Estimated by a model fitted to DFT

## TaSe₃(102̄) (P2₁/m) on a CaO(100) (Fm3̄m) substrate
ML-r2SCAN+rVV10 results
remark: this method failed a lab check: work of separation
work of separation: 0.4 J/m^2

## Ir(111) (Fm3̄m) on a TaSi₂(0001) (P6₄22) substrate
ML-r2SCAN+rVV10 results
work of separation: 5.8 J/m^2

## Sc(0001)/NbN(001) stack
ML-r2SCAN+rVV10 results
remark: this method has passed no lab check, and failed one on pairs that react
work of separation: 3.2 J/m^2

## P-31c Ti6O(10-10) on Fm-3m InTe(100)
ML-r2SCAN+rVV10 results
work of separation: 2.4 J/m^2

## Ta₃AlC₂(0001) (P6₃/mmc) on a Ga(111) (Cmce) substrate
ML-r2SCAN+rVV10 results
work of separation: 3.5 J/m^2

## Re(0001)/Ni₂B(112) stack
ML-r2SCAN+rVV10 results
remark: this method has passed no lab check, and failed one on pairs that react
work of separation: 5 J/m^2

## Fm-3m Pt(111) on Pm-3m ScPt3(111)
ML-r2SCAN+rVV10 results
work of separation: 4.5 J/m^2

## NbPd₃(001) (I4/mmm) on a La₂Sn₂O₇(100) (Fd3̄m) substrate
ML-r2SCAN+rVV10 results
remark: this method failed a lab check: work of separation
work of separation: 2.8 J/m^2

## Bi₂GeO₅(100) (Cmc2₁) on an Ag₂O₃(010) (Fdd2) substrate
ML-r2SCAN+rVV10 results
work of separation: 1.8 J/m^2

## Ti(0001)/LiYF₄(101) stack
ML-r2SCAN+rVV10 results
remark: this method failed a lab check: a work of adhesion's change between two substrates
work of separation: 1 J/m^2

## Pbcn W2C(111) on R-3m PdCoO2(01-15)
ML-r2SCAN+rVV10 results
work of separation: 4 J/m^2

## Sc₂C(0001) (P3̄m1) on a Ti₆O(0001) (P3̄1c) substrate
ML-r2SCAN+rVV10 results
work of separation: 3.2 J/m^2

## LaCu₂(0001) (P6/mmm) on a CaMg₂As₂(0001) (P3̄m1) substrate
ML-r2SCAN+rVV10 results
remark: this method failed a lab check: work of separation
work of separation: 1.7 J/m^2

## ZrW₂(100) (Fd3̄m) on a NiSi₃P₄(100) (I4̄2m) substrate
ML-r2SCAN+rVV10 results
remark: this method failed a lab check: work of separation
work of separation: 4.5 J/m^2

## R-3m YOF(0001) on P-3m1 Nd2O3(0001)
ML-r2SCAN+rVV10 results
work of separation: 1.4 J/m^2

## Ca(001) on KCl(110) (rock salt structure)
ML-r2SCAN+rVV10 results
remark: this method failed a lab check: a work of adhesion's change between two substrates
work of separation: 0.5 J/m^2